compound  space group  functional  remark  result
triclinic Pt8MnHf4O32Nb7  P1, #1  ML-r2SCAN meta-GGA  -  shear modulus G 60 GPa
non-crystalline Si0.57B0.23Al0.2O0.456N0.886  -  ML-r2SCAN meta-GGA  a learned potential made the glass  static dielectric constant 7.2